Neither calculated nor measured, every value below is a machine-learned model's estimate of what the named method would find. Some random noise has been added.

The ML-predicted HSE06 defect-pair binding energy for Sb on the Te sublattice as a nearest neighbour of N on the Te sublattice in CdTe (F-43m) (remark: all defects neutral) is about 0.2 eV.
The binding energy (neutral pair relative to its separate neutral parts, positive if bound) that ML-predicted HSE06 assigns to the nearest-neighbour configuration of Cd on a host lattice site and N on the C sublattice in diamond is about 5.3 eV.
Our ML-predicted HSE06 estimate of the binding energy (separated minus paired, all defects neutral) for a single N atom replacing Se next to a vacant Se site in monolayer MoSe2 is about 2.36 eV.
The table lists the ML-predicted HSE06 neutral-state binding energy for the nearest-neighbour configuration of P on the As sublattice and Sb occupying one Ga site in zinc-blende GaAs as 0.5 eV.
For monolayer MoS2 with one O atom in place of a host S atom sitting right next to the O-on-S substitution, the pairing energy (isolated neutral defects minus neutral pair, positive if bound) at the ML-predicted HSE06 level of theory is 0.86 eV.
